Estimated by a model fitted to DFT

We ran ML-estimated r2SCAN+rVV10 on cubic ThGe(100)/orthorhombic BiInO3(110) (remark: this method failed a lab check: work of separation) and found that its work of separation is 1.33 J/m².
When cubic ScRh3(111)/cubic ErAuSn(110) is calculated with ML-estimated r2SCAN+rVV10 (remark: this method failed a lab check: work of separation), the work of separation is 3.25 J/m².
We ran ML-estimated r2SCAN+rVV10 on P4/mmm NbIr(101) on Pnma PdGe(011) and found that its work of separation is 2.9 J/m².
When a Rh(111)/IrSi(011) stack is calculated with ML-estimated r2SCAN+rVV10 (remark: this method has passed no lab check, and failed one on pairs that react), the work of separation is 3.97 J/m².
We ran ML-estimated r2SCAN+rVV10 on orthorhombic CuTe(001)/tetragonal Y2BiO2(001) and found that its work of separation is 2.11 J/m².
When P6322 Ni3N(11-21) on Fddd TiSi2(001) is calculated with ML-estimated r2SCAN+rVV10, the work of separation is 4.22 J/m².
When cubic ScRh3(100)/cubic Ge(110) is calculated with ML-estimated r2SCAN+rVV10 (remark: this method failed a lab check: work of separation), the work of separation is 4.21 J/m².
We ran ML-estimated r2SCAN+rVV10 on I4/mmm SnF4(001) on F-43m BAs(110) and found that its work of separation is 0.35 J/m².
We ran ML-estimated r2SCAN+rVV10 on P21/m Ta2Se3(10-1) on I4/mcm Mo5Ge3(100) and found that its work of separation is 1.19 J/m².
We ran ML-estimated r2SCAN+rVV10 on cubic ZrB12(111)/tetragonal InGaSb2(001) [zincblende (100)] (remark: this method failed a lab check: work of separation) and found that its work of separation is 1.72 J/m².
We ran ML-estimated r2SCAN+rVV10 on CuPd(110) on KMgF3(110) (cubic perovskite structure) (remark: this method failed a lab check: a work of adhesion's change between two substrates) and found that its work of separation is 0.53 J/m².
We ran ML-estimated r2SCAN+rVV10 on rhombohedral AgScO2(0001)/orthorhombic CrSBr(001) and found that its work of separation is 0.6 J/m².
When cubic Ir(100)/cubic NbFeSb(100) is calculated with ML-estimated r2SCAN+rVV10 (remark: this method failed a lab check: work of separation), the work of separation is 4.85 J/m².
When orthorhombic Ni2Ge(100)/hexagonal YSi2(10-11) is calculated with ML-estimated r2SCAN+rVV10, the work of separation is 2.42 J/m².
We ran ML-estimated r2SCAN+rVV10 on tetragonal Ta3B2(100)/tetragonal YSi2(001) and found that its work of separation is 3.54 J/m².
We ran ML-estimated r2SCAN+rVV10 on cubic Ni3Si(111)/orthorhombic RuP2(010) (remark: this method failed a lab check: work of separation) and found that its work of separation is 3.25 J/m².